| Formula | Space group | System | Theory | Result |
|---|---|---|---|---|
| Rb₄MgBr₆ (rubidium magnesium bromide) | R3̄c, rhombohedral | calculated at 300 K | ML-r2SCAN+rVV10 | isotope-pure lattice thermal conductivity (LTC) 0.46 W/m·K |
| La₂O₂Se(011̄1)/BaSnO₃(110) | - | - | ML-r2SCAN+rVV10 with HSE06 band edges | VBM of La₂O₂Se relative to BaSnO₃ 2.29 eV |